Output of a DFT surrogate for materials that may not exist.

Task: estimate the ML-r²SCAN with HSE06 band edges result for a Ti₂In₅ contact on AlN (0001) (remark: this method failed a lab check).
Answer: Φ_Bp 3.3 eV

Q: What does ML-r²SCAN with HSE06 band edges give for a Ti₂Ga₃ contact on Si (110) (remark: this method failed a lab check)?
A: The Φ_Bp is 0.7 eV.

Q: What does ML-r²SCAN with HSE06 band edges give for a LaC₂ contact on H-terminated diamond (001) (remark: this method failed a lab check)?
A: The Φ_Bp is 1.4 eV.

Q: What does ML-r²SCAN with HSE06 band edges give for La4Rh3 on GaAs(110) (remark: this method failed a lab check)?
A: The Φ_Bp is 0.7 eV.

Task: estimate the ML-r²SCAN with HSE06 band edges result for a ScPd contact on AlGaAs₂ (001) (remark: this method failed a lab check).
Answer: Φ_Bp 1.1 eV

Task: estimate the ML-r²SCAN with HSE06 band edges result for a Ti₄P₃ contact on N-terminated diamond (110) (remark: this method failed a lab check).
Answer: Φ_Bp 2.7 eV

Task: estimate the ML-r²SCAN with HSE06 band edges result for a PdTe contact on diamond (111) (remark: this method failed a lab check).
Answer: Φ_Bp 1.3 eV

Task: estimate the ML-r²SCAN with HSE06 band edges result for a LaCu₂ contact on Si (111) (remark: this method failed a lab check).
Answer: Φ_Bp 0.8 eV

Q: What does ML-r²SCAN with HSE06 band edges give for a Re contact on Si (110) (remark: this method failed a lab check)?
A: The Φ_Bp is 0.6 eV.

Q: What does ML-r²SCAN with HSE06 band edges give for a HfN contact on β-Ga₂O₃ (001) (remark: this method failed a lab check)?
A: The Φ_Bp is 4.3 eV.

Task: estimate the ML-r²SCAN with HSE06 band edges result for an OsB₂ contact on InGaP₂ (110) (remark: this method failed a lab check).
Answer: Φ_Bp 1.1 eV

Q: What does ML-r²SCAN with HSE06 band edges give for Re2P on AlN(0001) (remark: this method failed a lab check)?
A: The Φ_Bp is 3.2 eV.

Q: What does ML-r²SCAN with HSE06 band edges give for a TiAl contact on AlN (0001̄) (remark: this method failed a lab check)?
A: The Φ_Bp is 4.0 eV.

Q: What does ML-r²SCAN with HSE06 band edges give for Nb3Ga on Ge(001) (remark: this method failed a lab check)?
A: The Φ_Bp is 0.2 eV.

Task: estimate the ML-r²SCAN with HSE06 band edges result for a TaSi₂ contact on c-BN (110) (remark: this method failed a lab check).
Answer: Φ_Bp 2.9 eV

Task: estimate the ML-r²SCAN with HSE06 band edges result for a TaPt₃ contact on Si (111), with S segregated at the interface (remark: this method failed a lab check).
Answer: Φ_Bp 0.6 eV